At the ML-r²SCAN with HSE06 band edges level, a La vacancy defect in Ba2Sc2(La2O5)(LaO3)2 [No. 15] (in the growth limit that most favours this defect) (remark: further charges may be stable) shows an E_form (E_F at midgap) of 0.54 eV.
At the ML model of the study of a defect (r²SCAN, against HSE06's band edges) level, a Co-for-Sn substitution in MgGa2SnO6 [No. 146] (remark: further charges may be stable) shows a defect formation energy at mid-gap under the most favorable growth conditions of 1.19 eV.
According to ML-r²SCAN with HSE06 band edges, a H interstitial defect in AgZnPO4 [No. 14] (in the growth limit that most favours this defect) (remark: further charges may be stable) has an E_form (E_F at midgap) of 1.31 eV.
According to an ML model of the study of a defect (r²SCAN+rVV10, against HSE06's band edges, with one trapped carrier's self-interaction removed), a Sb-for-Te substitution in ordered MgTe0.75Se0.25 [No. 215] (remark: further charges may be stable) has a defect formation energy at mid-gap under the most favorable growth conditions of 1.12 eV.
At the ML-r²SCAN+rVV10 with HSE06 band edges level, a F-for-Se substitution in AgInTeSe [No. 24] (in the growth limit that most favours this defect) (remark: further charges may be stable) shows an E_form (E_F at midgap) of 1.30 eV.
According to ML-r²SCAN with HSE06 band edges, a Ge-on-Th antisite defect in CaGeThO5 [No. 15] (in the growth limit that most favours this defect) (remark: further charges may be stable) has an E_form (E_F at midgap) of 1.48 eV.
At the ML-r²SCAN+rVV10 with HSE06 band edges level, Rh on W's site in WSe2 [P63/mmc] (in the growth that favours it most) (remark: further charges may be stable) shows an E_form (E_F at midgap) of 2.49 eV.
At the ML-r²SCAN with HSE06 band edges level, a S vacancy defect in AgMg2AlS4 [No. 121] (in the growth limit that most favours this defect) (remark: further charges may be stable) shows an E_form (E_F at midgap) of 2.95 eV.
At the ML-r²SCAN with HSE06 band edges level, an O-for-As substitution in AlIn2GaBi7As11 [No. 216] (in the growth limit that most favours this defect) (remark: further charges may be stable) shows an E_form (E_F at midgap) of 3.12 eV.
At the ML-r²SCAN with HSE06 band edges level, a Se vacancy defect in TlCuGeSe3 [No. 1] (in the growth limit that most favours this defect) (remark: further charges may be stable) shows an E_form (E_F at midgap) of 0.92 eV.
According to an ML model of the study of a defect (r²SCAN, against HSE06's band edges), a Sb-for-Ge substitution in Sr4GeN4 [No. 15] (remark: further charges may be stable) has a defect formation energy at mid-gap under the most favorable growth conditions of 0.65 eV.
According to ML-r²SCAN with HSE06 band edges, a N self-interstitial in PbThN2 [No. 166] (in the growth limit that most favours this defect) (remark: further charges may be stable) has an E_form (E_F at midgap) of 2.13 eV.
At the ML-r²SCAN with HSE06 band edges level, O vacancy in HfO2 [Pca21] (in the growth that favours it most) (remark: further charges may be stable) shows an E_form (E_F at midgap) of -0.54 eV.
At the ML-r²SCAN+rVV10 with HSE06 band edges level, P on As's site in Ba3Si2As4 [C2/c] (in the growth that favours it most) (remark: further charges may be stable) shows an E_form (E_F at midgap) of 0.12 eV.
At the ML-r²SCAN with HSE06 band edges level, a N-for-Si substitution in Sc4Si6Ge27 [No. 67] (in the growth limit that most favours this defect) (remark: further charges may be stable) shows an E_form (E_F at midgap) of 3.34 eV.
At the ML model of the study of a defect (r²SCAN, against HSE06's band edges) level, a F interstitial defect in AlTaO4 [No. 109] (remark: further charges may be stable) shows a defect formation energy at mid-gap under the most favorable growth conditions of 3.29 eV.